# Estimates from a network trained on simulations for materials that may not exist

Within ML-r2SCAN+rVV10 and r2SCAN, BeAlIn2Sb5 [I-4m2] is found to have a polaron mass for holes of 0.298 mₑ.
MgZnSi2As4 [I-4] was studied in ML-DFT (r2SCAN), where its polaron mass for holes equals 0.301 mₑ.
Within ML-DFT (r2SCAN), Al6In3Hg3AuN10 [Pm-3m] is found to have a polaron mass for holes of 1.17 mₑ.
Mg3Be4Cu2P12 [P1] was studied in ML-DFT (r2SCAN), where its polaron mass for holes equals 0.68 mₑ.
Within ML-r2SCAN+rVV10 and r2SCAN, Ca3AlAs3 [#64] is found to have a polaron mass for holes of 0.78 mₑ.
K3Al2As3 [#11] was studied in ML-r2SCAN+rVV10 and r2SCAN, where its polaron mass for holes equals 1.71 mₑ.
Within ML-DFT (r2SCAN), BeGaSiP3 [P31] is found to have a polaron mass for holes of 0.47 mₑ.
Ti3Si2NiO11 [P21] was studied in ML-DFT (r2SCAN), where its polaron mass for holes equals 9.8 mₑ.
Within ML-DFT (r2SCAN), Ba5Mo2N7 [#2] is found to have a polaron mass for holes of 5.8 mₑ.
La2Al4O9 [Pbam] was studied in ML-DFT (r2SCAN), where its polaron mass for holes equals 12.0 mₑ.
CuSiHgBS4 [#121] was studied in ML-DFT (r2SCAN), where its polaron mass for holes equals 1.41 mₑ.
Within ML-r2SCAN+rVV10 and r2SCAN, MgAl2Te2Se2 [C2] is found to have a polaron mass for holes of 1.02 mₑ.